Estimated by a model fitted to DFT

surrogate r2SCAN predicts that the 0 state of the W interstitial in Al2O3 [R-3c] (corundum) has a diffusion barrier of 2.57 eV.

ML-HSE06 gives Be occupying one Hf site in the first coordination shell of N substituting for O in monoclinic HfO2 (remark: shallow levels aren't counted) a transition level above valence band (+2/+1) of 2.07 eV.

estimated r2SCAN gives Nb_int in the +4 charge state in 3C-SiC a hopping barrier for long-range diffusion of 2.7 eV.